ML estimates for real and hypothetical materials (not simulated directly):

[ML-DFT-r2SCAN] Sc₃RuC₄/BAs(001) stack: specific interfacial energy = 0.08 J m-2
[ML-r2SCAN+rVV10] Na₄CaCl₆ in Cmcm, #63 (remark: without LO-TO splitting): ω_max(Γ) = 274 1/cm
[ML-r2SCAN+rVV10] AgGaSeO in Cc, #9: predicted bandgap energy = 0.68 eV
[ML-DFT-r2SCAN] (110) Sc₁₀CuB₅N₁₂ surface in P4/mmm, #123: work function φ = 2.67 eV
[ML-DFT-r2SCAN] InIrPdSi₂ in Cmmm, #65: free-carrier plasma frequency = 4.73 eV
[ML-DFT-r2SCAN] NaTiSi₂O₆ in P1̄, #2: electron effective mass m* = 14.3 m₀
[ML-r2SCAN with HSE06 band edges] V₂C/diamond(110) stack (remark: this method failed a lab check): n-type Schottky barrier height = 4.26 eV
[an ML model of a dielectric-dependent hybrid with spin–orbit coupling] interface of β-Ga₂O₃ with β-AlIn₀.₂₅Ga₀.₇₅O₃, (010) orientation, at the in-plane lattice constant of β-Al₀.₂₅Ga₁.₇₅O₃ (remark: this method failed a lab check): valence band offset of β-Ga₂O₃ with respect to β-AlIn₀.₂₅Ga₀.₇₅O₃ = 0.07 eV